PbIn metallic glass (atomic ratio Pb:In = 61:39)
functional: ML-r²SCAN+rVV10
remark: a learned potential made the glass
E_form: 0.0 eV/atom